amorphous Hf0.6Ta0.4O2.2 on GaN by ML-r2SCAN with hybrid band edges (remark: a learned potential made the glass; this method failed a lab check) -> conduction band offset (barrier for electrons) 1.59 eV
SiLu on amorphous HfO2 by ML-r2SCAN (remark: a learned potential made the glass; this method failed a lab check) -> eWF 3.39 eV
ZnSe₁₋ₓTeₓ (x = 0.75)/ZnₓCd₁₋ₓSe (x = 0.0625) interface, (110) orientation, at the in-plane lattice constant of Zn₀.₅₂Cd₀.₄₈Se by ML-HSE06 + SOC (remark: this method failed a lab check) -> conduction band offset ΔEc (positive if lower in ZnSe₀.₂₅Te₀.₇₅) -1.11 eV
1T-TaSe₂ contact to 1L-TiS₃ by ML-r2SCAN+rVV10 -> unrelaxed separation energy per unit area 0.30 J m-2
P63/mmc Ru(0001) on P42/mmc PtS(101) by ML-r2SCAN+rVV10 (remark: this method failed a lab check) -> work of separation per unit area 2.81 J m-2
1T-Li₂NiO₂, Mn_Li by ML-DD-RSH-CAM (remark: further charges may be stable) -> trap level Et − Ev (0/-) 6.02 eV
BaZrₓTi₁₋ₓO₃ (x = 0.5)/YₓBi₁₋ₓScO₃ (x = 0.5) interface, (001) orientation, at the in-plane lattice constant of Ba₀.₅Ca₀.₅Hf₀.₅Ti₀.₅O₃ by an ML model of a dielectric-dependent hybrid + SOC (remark: this method failed a lab check) -> valence band offset ΔEv (positive if lower in Y₀.₅Bi₀.₅ScO₃) -1.05 eV
Y12C4SN4O (space group P4/mmm) by ML-r2SCAN -> room-temperature resistivity 38.5 uOhm cm
FeMo on amorphous HfSiO4 by ML-r2SCAN (remark: a learned potential made the glass; this method failed a lab check) -> eWF 4.22 eV
Y3In3CuAuAl (space group P-6) by ML-r2SCAN -> plasma energy ħω_p 3.00 eV
La₀.₄₈Hf₀.₄₂Bi₀.₁O₁.₇₁ glass by ML-r2SCAN+rVV10 (remark: a learned potential made the glass) -> density 7.74 g/cm^3
Lu₅Si₃ contact on GaAs(100) by ML-r2SCAN with HSE06 band edges (remark: this method failed a lab check) -> Ec − EF at the interface 0.29 eV
monoclinic AgMgAlSe₃ (space group Cm) by ML-r2SCAN+rVV10 -> isotopically pure average lattice thermal conductivity at 300 K (r2SCAN, BTE) 1.73 W m⁻¹ K⁻¹
tetragonal Cu2MgSiTe4 (space group #121), Dy atom occupying a Te lattice site by ML-HSE06 (remark: further charges may be stable; 4f levels left out) -> trap level Et − Ev (0/-) 0.94 eV
Ca2SiO4 (space group P21/c), N on O's site by ML-r2SCAN with HSE06 band edges (remark: further charges may be stable) -> trap level Et − Ev (0/-) 2.59 eV
monoclinic In₂GaBSe₄ (space group Pm) by ML-r2SCAN and r2SCAN+rVV10 -> static dielectric constant ε0 17.3